# Values estimated by a neural network for materials that may not exist (not simulated directly)

crystal  functional  remark  result
KTaₓNb₁₋ₓO₃ (x = 0.5)/KNbO₃ heterostructure, pseudomorphic on PbHf₀.₂₅Ti₀.₇₅O₃(001)  an ML model of a dielectric-dependent hybrid with spin–orbit coupling  this method failed a lab check  conduction band offset ΔE_c (positive if lower in KTa₀.₅Nb₀.₅O₃) -0.31 eV
YGaO₃/SrHfO₃ heterostructure, pseudomorphic on PbSnO₃(001)  an ML model of a dielectric-dependent hybrid with spin–orbit coupling  this method failed a lab check  conduction band offset ΔE_c (positive if lower in YGaO₃) 0.56 eV
β-AlGaO3/β-AlIn0.5Ga0.5O3 on β-AlGaO3(−201)  an ML model of a dielectric-dependent hybrid with spin–orbit coupling  this method failed a lab check  conduction band offset ΔE_c (positive if lower in β-AlGaO₃) -0.71 eV
SrSnO3/BiScO3 on BaHf0.75Ge0.25O3(001)  an ML model of a dielectric-dependent hybrid with spin–orbit coupling  this method failed a lab check  conduction band offset ΔE_c (positive if lower in SrSnO₃) 0.69 eV
β-(AlₓGa₁₋ₓ)₂O₃ (x = 0.75)/β-Al₁.₂₅In₀.₂₅Ga₀.₅O₃ heterostructure, pseudomorphic on β-Al₁.₂₅Ga₀.₇₅O₃(010)  an ML model of a dielectric-dependent hybrid with spin–orbit coupling  this method failed a lab check  conduction band offset ΔE_c (positive if lower in β-Al₁.₅Ga₀.₅O₃) -0.87 eV
β-(AlₓGa₁₋ₓ)₂O₃ (x = 0.375)/β-Al₀.₅In₀.₂₅Ga₁.₂₅O₃ heterostructure, pseudomorphic on β-In₀.₂₅Ga₁.₇₅O₃(010)  an ML model of a dielectric-dependent hybrid with spin–orbit coupling  this method failed a lab check  conduction band offset ΔE_c (positive if lower in β-Al₀.₇₅Ga₁.₂₅O₃) -0.48 eV
β-AlₓIn₁₋ₓGaO₃ (x = 0.5)/β-AlInₓGa₁₋ₓO₃ (x = 0.25) heterostructure, pseudomorphic on β-In₀.₂₅Ga₁.₇₅O₃(010)  an ML model of a dielectric-dependent hybrid with spin–orbit coupling  this method failed a lab check  conduction band offset ΔE_c (positive if lower in β-Al₀.₅In₀.₅GaO₃) 0.66 eV
PbZrO₃/KTaO₃ heterostructure, pseudomorphic on BaSnO₃(001)  an ML model of a dielectric-dependent hybrid with spin–orbit coupling  this method failed a lab check  conduction band offset ΔE_c (positive if lower in PbZrO₃) -0.63 eV
KNbO₃/BaHfₓTi₁₋ₓO₃ (x = 0.75) heterostructure, pseudomorphic on LaLu₀.₇₅Y₀.₂₅O₃(001)  an ML model of a dielectric-dependent hybrid with spin–orbit coupling  this method failed a lab check  conduction band offset ΔE_c (positive if lower in KNbO₃) 1.33 eV
PbSnO3/Sr0.5Ca0.5ZrO3 on Ba0.5Pb0.5Hf0.75Sn0.25O3(001)  an ML model of a dielectric-dependent hybrid with spin–orbit coupling  this method failed a lab check  conduction band offset ΔE_c (positive if lower in PbSnO₃) 1.97 eV
β-Al0.5Ga1.5O3/β-Al1.25In0.25Ga0.5O3 on β-In0.25Ga1.75O3(010)  an ML model of a dielectric-dependent hybrid with spin–orbit coupling  this method failed a lab check  conduction band offset ΔE_c (positive if lower in β-Al₀.₅Ga₁.₅O₃) 0.30 eV
SrZr0.25Ge0.75O3/SrTiO3 on La0.5Y0.5ScO3(001)  an ML model of a dielectric-dependent hybrid with spin–orbit coupling  this method failed a lab check  conduction band offset ΔE_c (positive if lower in SrZr₀.₂₅Ge₀.₇₅O₃) -0.70 eV
LaₓBi₁₋ₓLuO₃ (x = 0.5)/SrₓPb₁₋ₓHfO₃ (x = 0.5) heterostructure, pseudomorphic on La₀.₅Bi₀.₅Ga₀.₂₅Sc₀.₇₅O₃(001)  an ML model of a dielectric-dependent hybrid with spin–orbit coupling  this method failed a lab check  conduction band offset ΔE_c (positive if lower in La₀.₅Bi₀.₅LuO₃) 0.02 eV
β-(AlₓGa₁₋ₓ)₂O₃ (x = 0.625)/β-Al₀.₂₅In₀.₂₅Ga₁.₅O₃ heterostructure, pseudomorphic on β-Al₁.₂₅Ga₀.₇₅O₃(010)  an ML model of a dielectric-dependent hybrid with spin–orbit coupling  this method failed a lab check  conduction band offset ΔE_c (positive if lower in β-Al₁.₂₅Ga₀.₇₅O₃) -1.46 eV
β-(AlₓGa₁₋ₓ)₂O₃ (x = 0.75)/β-Ga₂O₃ heterostructure, pseudomorphic on β-Al₁.₅Ga₀.₅O₃(010)  an ML model of a dielectric-dependent hybrid with spin–orbit coupling  this method failed a lab check  conduction band offset ΔE_c (positive if lower in β-Al₁.₅Ga₀.₅O₃) -1.61 eV
AgNbO3/AgTaO3 on Ba0.5Ca0.5Hf0.75Ge0.25O3(001)  an ML model of a dielectric-dependent hybrid with spin–orbit coupling  this method failed a lab check  conduction band offset ΔE_c (positive if lower in AgNbO₃) 0.80 eV
β-(AlₓGa₁₋ₓ)₂O₃ (x = 0.25)/β-AlₓIn₁₋ₓGaO₃ (x = 0.5) heterostructure, pseudomorphic on β-Al₀.₇₅Ga₁.₂₅O₃(010)  an ML model of a dielectric-dependent hybrid with spin–orbit coupling  this method failed a lab check  conduction band offset ΔE_c (positive if lower in β-Al₀.₅Ga₁.₅O₃) -0.69 eV
β-Al1.25Ga0.75O3/β-Al0.25In0.25Ga1.5O3 on β-In0.5Ga1.5O3(−201)  an ML model of a dielectric-dependent hybrid with spin–orbit coupling  this method failed a lab check  conduction band offset ΔE_c (positive if lower in β-Al₁.₂₅Ga₀.₇₅O₃) -0.80 eV
SrZrₓTi₁₋ₓO₃ (x = 0.5)/KₓNa₁₋ₓSbO₃ (x = 0.5) heterostructure, pseudomorphic on Ba₀.₅Ca₀.₅TiO₃(001)  an ML model of a dielectric-dependent hybrid with spin–orbit coupling  this method failed a lab check  conduction band offset ΔE_c (positive if lower in SrZr₀.₅Ti₀.₅O₃) -2.82 eV
BaZrₓTi₁₋ₓO₃ (x = 0.5)/BaTiO₃ heterostructure, pseudomorphic on BaTiO₃(001)  an ML model of a dielectric-dependent hybrid with spin–orbit coupling  this method failed a lab check  conduction band offset ΔE_c (positive if lower in BaZr₀.₅Ti₀.₅O₃) -0.56 eV
LaScO3/NaNbO3 on SrZrO3(001)  an ML model of a dielectric-dependent hybrid with spin–orbit coupling  this method failed a lab check  conduction band offset ΔE_c (positive if lower in LaScO₃) -2.90 eV
β-(InₓGa₁₋ₓ)₂O₃ (x = 0.125)/β-AlInₓGa₁₋ₓO₃ (x = 0.25) heterostructure, pseudomorphic on β-Al₁.₅In₀.₅O₃(2̄01)  an ML model of a dielectric-dependent hybrid with spin–orbit coupling  this method failed a lab check  conduction band offset ΔE_c (positive if lower in β-In₀.₂₅Ga₁.₇₅O₃) 0.65 eV
β-(AlₓGa₁₋ₓ)₂O₃ (x = 0.75)/β-AlGaO₃ heterostructure, pseudomorphic on β-Al₀.₂₅Ga₁.₇₅O₃(010)  an ML model of a dielectric-dependent hybrid with spin–orbit coupling  this method failed a lab check  conduction band offset ΔE_c (positive if lower in β-Al₁.₅Ga₀.₅O₃) -0.39 eV
β-Al₀.₂₅In₀.₂₅Ga₁.₅O₃/β-AlGaO₃ heterostructure, pseudomorphic on β-Al₀.₂₅Ga₁.₇₅O₃(010)  an ML model of a dielectric-dependent hybrid with spin–orbit coupling  this method failed a lab check  conduction band offset ΔE_c (positive if lower in β-Al₀.₂₅In₀.₂₅Ga₁.₅O₃) 1.13 eV